According to ML-HSE06, As₄₄Te₃₄Se₂₂ glass (remark: a learned potential made the glass) has a predicted E_gap (excl. tail states) of 1.6 eV.

At the ML-HSE06 level, amorphous Ge18Sb25S41Se16 (remark: a learned potential made the glass) shows a predicted E_gap (excl. tail states) of 2.2 eV.

At the ML-r2SCAN+D3 level, amorphous Al18Sb13Se69 (remark: a learned potential made the glass) shows a predicted E_gap (excl. tail states) of 1.4 eV.

According to ML-HSE06, 56SiO₂·19Ta₂O₅·25TiO₂ glass (remark: a learned potential made the glass) has a predicted band gap E_g including band-tail states of 4.7 eV.

At the ML-r2SCAN+D3 level, Ga₉Ge₂₉Te₁₉S₄₃ glass (remark: a learned potential made the glass) shows a predicted E_gap (excl. tail states) of 1.5 eV.

At the ML-r2SCAN level, amorphous Si68Sr23Br9 oxynitride with 37% N (remark: a learned potential made the glass) shows a predicted band gap E_g including band-tail states of 3.3 eV.

According to ML-HSE06, Si₉As₃₂Se₅₉ glass (remark: a learned potential made the glass) has a predicted E_gap (excl. tail states) of 2.4 eV.

According to ML-r2SCAN, 77SiO₂·23MgO glass (remark: a learned potential made the glass) has a predicted band gap E_g including band-tail states of 4.5 eV.

At the ML-HSE06 level, As₅₆Sb₂₂Se₂₂ glass (remark: a learned potential made the glass) shows a predicted E_gap (excl. tail states) of 1.5 eV.

At the ML-r2SCAN level, 51.5SiO₂·22.7Al₂O₃·17.2MgO·8.6TiO₂ glass (remark: a learned potential made the glass) shows a predicted band gap E_g including band-tail states of 3.3 eV.

At the ML-HSE06 level, Si₁₈Sb₅Te₇₇ glass (remark: a learned potential made the glass) shows a predicted E_gap (excl. tail states) of 1.5 eV.

At the ML-HSE06 level, Si₀.₈₁Ta₀.₁₃Al₀.₀₆O₁.₂₈₅N₀.₅ glass (remark: a learned potential made the glass) shows a predicted band gap E_g including band-tail states of 3.6 eV.

At the ML-r2SCAN+D3 level, amorphous Te24Sb8Se68 (remark: a learned potential made the glass) shows a predicted E_gap (excl. tail states) of 1.1 eV.

According to ML-HSE06, Ge₉Si₉Te₅₇S₂₅ glass (remark: a learned potential made the glass) has a predicted E_gap (excl. tail states) of 1.6 eV.

At the ML-HSE06 level, amorphous Ge20Si12Se68 (remark: a learned potential made the glass) shows a predicted E_gap (excl. tail states) of 2.4 eV.

At the ML-HSE06 level, 75SrO·25GeO₂ glass (remark: a learned potential made the glass) shows a predicted band gap E_g including band-tail states of 4.2 eV.

At the ML-HSE06 level, Si₀.₄₁Al₀.₃₈Sc₀.₂₁O₁.₀₃₈N₀.₄₄₅ glass (remark: a learned potential made the glass) shows a predicted band gap E_g including band-tail states of 4.2 eV.

According to ML-HSE06, Bi₂₃Ge₃₃Te₉S₃₅ glass (remark: a learned potential made the glass) has a predicted E_gap (excl. tail states) of 1.7 eV.

According to ML-r2SCAN, 59.8SrO·31.5SiO₂·8.7Y₂O₃ glass (remark: a learned potential made the glass) has a predicted band gap E_g including band-tail states of 3.9 eV.

According to ML-r2SCAN+D3, amorphous As65Ga5Si3Se21Te6 (remark: a learned potential made the glass) has a predicted E_gap (excl. tail states) of 1.4 eV.

According to ML-r2SCAN, amorphous Mg54Al37Si9 oxide (remark: a learned potential made the glass) has a predicted band gap E_g including band-tail states of 3.7 eV.

According to ML-HSE06, 51.3Al₂O₃·16.8Y₂O₃·31.9SiO₂ glass (remark: a learned potential made the glass) has a predicted band gap E_g including band-tail states of 5.5 eV.

According to ML-r2SCAN+D3, Ge₂₁Sb₁₆Te₂₂Se₄₁ glass (remark: a learned potential made the glass) has a predicted E_gap (excl. tail states) of 1.3 eV.

According to ML-r2SCAN, amorphous S85Y15 oxide (remark: a learned potential made the glass) has a predicted band gap E_g including band-tail states of 4.3 eV.

According to ML-r2SCAN+D3, Ge₃₇Se₁₂S₅₁ glass (remark: a learned potential made the glass) has a predicted E_gap (excl. tail states) of 2.0 eV.

At the ML-HSE06 level, amorphous S79Sc17Ti4 oxide (remark: a learned potential made the glass) shows a predicted band gap E_g including band-tail states of 4.8 eV.

At the ML-HSE06 level, 89SiO₂·11TiO₂ glass (remark: a learned potential made the glass) shows a predicted band gap E_g including band-tail states of 5.4 eV.

At the ML-r2SCAN+D3 level, Ga₁₂As₅₅Te₃₃ glass (remark: a learned potential made the glass) shows a predicted E_gap (excl. tail states) of 1.1 eV.

At the ML-r2SCAN+D3 level, Ge₄₉Si₁₁As₄₀ glass (remark: a learned potential made the glass) shows a predicted E_gap (excl. tail states) of 1.4 eV.

According to ML-r2SCAN+D3, Ge₁₃Te₅₀S₃₇ glass (remark: a learned potential made the glass) has a predicted E_gap (excl. tail states) of 1.2 eV.

According to ML-r2SCAN, 53.1SiO₂·42.7MgO·4.2Y₂O₃ glass (remark: a learned potential made the glass) has a predicted band gap E_g including band-tail states of 4.4 eV.

At the ML-HSE06 level, 70.1SiO₂·16.9Al₂O₃·13Ta₂O₅ glass (remark: a learned potential made the glass) shows a predicted band gap E_g including band-tail states of 5.0 eV.